Estimates for ideal, clean interfaces

formula; method; remark; work of separation [J m-2]
Al(001)/N-ended ε-Fe2N-type Ta2N(0001) interface; estimated r2SCAN+rVV10; this method has passed no lab check, and failed one on pairs that react; 2.3
Pm-3m SrHg(110) on Fddd Sc2Te3(001); estimated r2SCAN+rVV10; this method failed a lab check: work of separation; 1.1
Ru(0001) on Mg3Sb2(10-11); estimated r2SCAN+rVV10; this method failed a lab check: work of separation; 2.2
Rh2P(100) on MgAs4(100); estimated r2SCAN+rVV10; this method failed a lab check: work of separation; 3
TaN(10-10) (P-6m2) on ZrAl3(001); estimated r2SCAN+rVV10; -; 3
ZnSe(110) on K2SO4(100); estimated r2SCAN+rVV10; -; 0.3
Th(100) on Mo3Ga(110); estimated r2SCAN+rVV10; -; 3.8
YB2(11-20) on Cr3C2(001); estimated r2SCAN+rVV10; -; 4.3